Ti4Zn3Ni9Ir8Au12 [I4/mmm, tetragonal] by ML-DFT-r2SCAN → predicted E_gap 0.0 eV